Calculated results with some random noise added

monoclinic HfO2, single Mg atom replacing Hf next to substitutional W on the Hf site by approximate HSE06 => neutral-state association energy 4.72 eV
β-Ga2O3, Ca on Ga's site next to Sn on Ga's site by approximate HSE06 => defect-pair binding energy for Ca_Ga(-1) + Sn_Ga(+1) → Ca_Ga–Sn_Ga(0) 0.59 eV